Surrogate-model predictions

CoSi2 (Fm-3m), Be migration by the vacancy mechanism, fluorite-type, on Si's site, paired with a vacancy of Si by ML-predicted r2SCAN => long-range migration barrier 1.44 eV
SiC, O(i) in charge state +2, 3C by ML-r2SCAN => long-range migration barrier 3.47 eV